* amorphous Se59Te35As6: ML-r2SCAN+rVV10 (remark: a learned potential made the glass) ρ 4.9 g/cm^3
* amorphous P87Ge13: ML-r2SCAN+rVV10 (remark: a learned potential made the glass) ρ 2.9 g/cm^3
* amorphous Y0.58Ca0.42OxNy (N/(N+O) = 0.38): ML-r2SCAN+rVV10 (remark: a learned potential made the glass) ρ 4.1 g/cm^3
* amorphous Al2O3-In2O3-ZnO (29.2 mol% In2O3 and 11.3 mol% ZnO, balance Al2O3): ML-r2SCAN+rVV10 (remark: a learned potential made the glass) ρ 4.6 g/cm^3
* amorphous Si70Zr30 oxynitride with 29% N: ML-r2SCAN+rVV10 (remark: a learned potential made the glass) ρ 3.4 g/cm^3
* amorphous Nb49Zr28Ti23 oxide: ML-r2SCAN+rVV10 (remark: a learned potential made the glass) ρ 4.7 g/cm^3
* amorphous Te45Ga31Sn19Se5: ML-r2SCAN+rVV10 (remark: a learned potential made the glass) ρ 5.6 g/cm^3
* amorphous Se59Ge21Te20: ML-r2SCAN+rVV10 (remark: a learned potential made the glass) ρ 4.5 g/cm^3